A fitted model's guesses for real and hypothetical materials (not calculations)

We ran ML-r²SCAN on BaNi2ScZn2 (P-3m1, #164) and found that its resistivity times mean free path along best axis is 12.1 ×10⁻¹⁶ Ω m².